Estimated by a model fitted to DFT

* orthorhombic MoP2 (111)/SiO2 (100) (P4_32_12): ML-predicted r2SCAN+rVV10 (remark: this method failed a lab check: work of separation) work of separation 1.7 J/m²
* hexagonal Ru (0001)/orthorhombic InOF (011): ML-predicted r2SCAN+rVV10 (remark: this method failed a lab check: work of separation) work of separation 1.4 J/m²
* C49 ZrSi2 (021)/orthorhombic Ca2Sn (100): ML-predicted r2SCAN+rVV10 (remark: this method failed a lab check: work of separation) work of separation 1.2 J/m²
* tetragonal Ti5Se4 (100)/1:2 ordered perovskite Ba3MgNb2O9 (11-20): ML-predicted r2SCAN+rVV10 (remark: this method failed a lab check: work of separation) work of separation 1.1 J/m²
* I4/mmm MoSi2(101) on P4/mmm FeNi(101): ML-predicted r2SCAN+rVV10 work of separation 4.2 J/m²
* P42/mnm V8N(100) on P42/mnm GeO2(100): ML-predicted r2SCAN+rVV10 (remark: this method failed a lab check: work of separation) work of separation 5.1 J/m²
* P63/mmc Ti(10-11) on I-42d AgGaSe2(110): ML-predicted r2SCAN+rVV10 (remark: this method failed a lab check: work of separation) work of separation 2.9 J/m²
* tetragonal TiSb2 (110)/CsCl-type YAg (110): ML-predicted r2SCAN+rVV10 work of separation 2.1 J/m²
* face-centered cubic Pt (100)/kesterite-type Cu2ZnGeTe4 (001): ML-predicted r2SCAN+rVV10 (remark: this method failed a lab check: work of separation) work of separation 2.6 J/m²
* anosovite-type Ta3N5 (001)/orthorhombic BaBr2 (100): ML-predicted r2SCAN+rVV10 work of separation 0.5 J/m²
* orthorhombic WTe2 (001)/face-centered cubic Pt (110): ML-predicted r2SCAN+rVV10 work of separation 1.7 J/m²
* orthorhombic Cu2GeTe3 (101)/rhombohedral CsICl2 (01-12): ML-predicted r2SCAN+rVV10 (remark: this method failed a lab check: work of separation) work of separation 0.3 J/m²